| crystal | functional | remark | estimated Tauc gap [eV] |
|---|---|---|---|
| amorphous Ge48Sb23Se29 | ML-r2SCAN with HSE06's shift | a learned potential made the glass; this method failed a lab check | 0.39 |
| amorphous (SiO<sub>2</sub>)<sub>0.67</sub>(P<sub>2</sub>O<sub>5</sub>)<sub>0.136</sub>(CaO)<sub>0.193</sub> | ML-r2SCAN with HSE06's shift | a learned potential made the glass; this method failed a lab check | 7.25 |
| amorphous (SiO<sub>2</sub>)<sub>0.62</sub>(WO<sub>3</sub>)<sub>0.38</sub> | ML-r2SCAN with HSE06's shift | a learned potential made the glass; this method failed a lab check | 4.42 |
| amorphous (B<sub>2</sub>O<sub>3</sub>)<sub>0.575</sub>(MgO)<sub>0.425</sub> | ML-r2SCAN with HSE06's shift | a learned potential made the glass; this method failed a lab check | 7.07 |
| amorphous Ge<sub>36</sub>Te<sub>53</sub>Se<sub>11</sub> (at.%) | ML-r2SCAN with HSE06's shift | a learned potential made the glass; this method failed a lab check | 0.53 |
| amorphous (In<sub>2</sub>O<sub>3</sub>)<sub>0.205</sub>(SnO<sub>2</sub>)<sub>0.386</sub>(WO<sub>3</sub>)<sub>0.301</sub>(SiO<sub>2</sub>)<sub>0.108</sub> | ML-r2SCAN with HSE06's shift | a learned potential made the glass; this method failed a lab check | 3.64 |
| amorphous Ta70La24Si6 oxide | ML-r2SCAN with HSE06's shift | a learned potential made the glass; this method failed a lab check | 4.86 |
| amorphous Sb<sub>55</sub>Te<sub>15</sub>Se<sub>23</sub>S<sub>7</sub> (at.%) | ML-r2SCAN with HSE06's shift | a learned potential made the glass; this method failed a lab check | 0.57 |
| amorphous Al<sub>0.97</sub>Zr<sub>0.03</sub>O<sub>1.26</sub>N<sub>0.17</sub> | ML-r2SCAN with HSE06's shift | a learned potential made the glass; this method failed a lab check | 5.06 |
| amorphous Ag<sub>28</sub>Ga<sub>14</sub>Se<sub>58</sub> (at.%) | ML-r2SCAN with HSE06's shift | a learned potential made the glass; this method failed a lab check | 0.96 |
| amorphous (SiO<sub>2</sub>)<sub>0.817</sub>(La<sub>2</sub>O<sub>3</sub>)<sub>0.166</sub>(Al<sub>2</sub>O<sub>3</sub>)<sub>0.018</sub> | ML-r2SCAN with HSE06's shift | a learned potential made the glass; this method failed a lab check | 6.55 |
| amorphous Nb<sub>17</sub>Ge<sub>52</sub>Sb<sub>7</sub>Se<sub>24</sub> (at.%) | ML-r2SCAN with HSE06's shift | a learned potential made the glass; this method failed a lab check | 0.88 |